Machine-learning estimates, not calculations

ML-estimated r2SCAN+rVV10 gives F4̄3m boron nitride (110)/P6₃/mmc CaIn₂P₂ (0001) a work per unit area to separate the interface into two free surfaces of 1 J/m2. ML-estimated r2SCAN+rVV10 gives Pm3̄n trichromium silicide (100)/I4/mmm Ca₄Sb₂O (001) (remark: this method failed a lab check: work of separation) a work per unit area to separate the interface into two free surfaces of 1.9 J/m2. ML-estimated r2SCAN+rVV10 gives I4/mmm Gd₂BiO₂ (001)/Pm3̄m HoRh (100) a work per unit area to separate the interface into two free surfaces of 3.1 J/m2. ML-estimated r2SCAN+rVV10 gives Pm3̄m TmIn₃ (100)/Fm3̄m holmium arsenide (100) a work per unit area to separate the interface into two free surfaces of 1.3 J/m2. ML-estimated r2SCAN+rVV10 predicts that Cmcm BaPd(010) on Fm-3m YH2(111) has a work per unit area to separate the interface into two free surfaces of 0.7 J/m2. ML-estimated r2SCAN+rVV10 gives Im3̄m molybdenum (110)/Fm3̄m lithium telluride (111) (remark: this method failed a lab check: work of separation) a work per unit area to separate the interface into two free surfaces of 1 J/m2. ML-estimated r2SCAN+rVV10 gives Pm-3m MgAg(100) on I41/amd Mo2N(001) a work per unit area to separate the interface into two free surfaces of 2.2 J/m2. ML-estimated r2SCAN+rVV10 gives Fm3̄m platinum (110)/F4̄3m zinc sulfide (111)A (remark: this method failed a lab check: work of separation) a work per unit area to separate the interface into two free surfaces of 2.2 J/m2.